Estimated by a model fitted to DFT

1. hexagonal Mo2GaC (0001)/cubic gold (110) interface: estimated r2SCAN+rVV10 ideal work of separation 3.5 J m⁻²
2. cubic strontium manganite (110)/cubic zinc sulfide (110) interface: estimated r2SCAN+rVV10 ideal work of separation 1 J m⁻²
3. rhombohedral strontium orthovanadate (0001)/rhombohedral La4Ti3O12 (0001) interface: estimated r2SCAN+rVV10 ideal work of separation 1.6 J m⁻²
4. tetragonal titanium hydride (112)/cubic PdCu3 (110) interface: estimated r2SCAN+rVV10 ideal work of separation 2.7 J m⁻²
5. monoclinic CuAl (001)/cubic sodium chloride (100) interface: estimated r2SCAN+rVV10 (remark: this method failed a lab check: work of separation) ideal work of separation 0.5 J m⁻²
6. cubic YbHg (100)/hexagonal tungsten mononitride (0001) interface: estimated r2SCAN+rVV10 ideal work of separation 4.8 J m⁻²
7. rhombohedral aluminum fluoride (10-14)/monoclinic magnesium tungstate (010) interface: estimated r2SCAN+rVV10 ideal work of separation 1 J m⁻²
8. tetragonal cobalt distannide (100)/cubic gallium arsenide (110) interface: estimated r2SCAN+rVV10 (remark: this method failed a lab check: work of separation) ideal work of separation 0.8 J m⁻²
9. cubic LiTl (110)/cubic lutetium titanate (110) interface: estimated r2SCAN+rVV10 (remark: this method failed a lab check: work of separation) ideal work of separation 1.1 J m⁻²
10. cubic LuIr2 (110)/cubic SiC2N4 (110) interface: estimated r2SCAN+rVV10 (remark: this method failed a lab check: work of separation) ideal work of separation 1 J m⁻²
11. bismuth (0001)/C49-structured titanium disilicide (111) interface: estimated r2SCAN+rVV10 (remark: this method has passed no lab check, and failed one on pairs that react) ideal work of separation 0.7 J m⁻²
12. magnesium (0001)/Ta-terminated ditantalum nitride (0001) interface: estimated r2SCAN+rVV10 (remark: this method has passed no lab check, and failed one on pairs that react) ideal work of separation 3.1 J m⁻²
13. hexagonal tungsten carbide (10-10)/monoclinic neodymium disulfide (010) interface: estimated r2SCAN+rVV10 (remark: this method failed a lab check: work of separation) ideal work of separation 1.5 J m⁻²
14. titanium dioxide (112) [I41/amd]/cubic holmium nitride (100) interface: estimated r2SCAN+rVV10 ideal work of separation 0.9 J m⁻²
15. tetragonal dicobalt boride (101)/tetragonal titanium aluminide (101) interface: estimated r2SCAN+rVV10 ideal work of separation 4.8 J m⁻²
16. P-6m2 WC(10-10) on P4/nmm PrSF(001): estimated r2SCAN+rVV10 (remark: this method failed a lab check: work of separation) ideal work of separation 1.5 J m⁻²
17. R-3m RbSmS2(0001) on R-3m RbLaO2(0001): estimated r2SCAN+rVV10 ideal work of separation 0.5 J m⁻²
18. Sc(0001) on AlPO4(10−12) (berlinite structure): estimated r2SCAN+rVV10 (remark: this method failed a lab check: a work of adhesion's change between two substrates) ideal work of separation 2.1 J m⁻²
19. orthorhombic titanium monoboride (210)/orthorhombic nickel monoboride (010) interface: estimated r2SCAN+rVV10 ideal work of separation 3.7 J m⁻²
20. tetragonal zinc fluoride (110)/cubic cadmium telluride (100) interface: estimated r2SCAN+rVV10 ideal work of separation 0.4 J m⁻²
21. cubic Nb3Pt (100)/cubic zirconium nitride (100) interface: estimated r2SCAN+rVV10 ideal work of separation 3.1 J m⁻²
22. Sb(0001) on CaZrO3(001) (orthorhombic perovskite structure): estimated r2SCAN+rVV10 (remark: this method failed a lab check: a work of adhesion's change between two substrates) ideal work of separation 0.4 J m⁻²
23. hexagonal SrAs (10-10)/cubic potassium iodide (110) interface: estimated r2SCAN+rVV10 ideal work of separation 0.5 J m⁻²
24. tetragonal dititanium nitride (210)/hexagonal Nb2AlC (0001) interface: estimated r2SCAN+rVV10 ideal work of separation 4.7 J m⁻²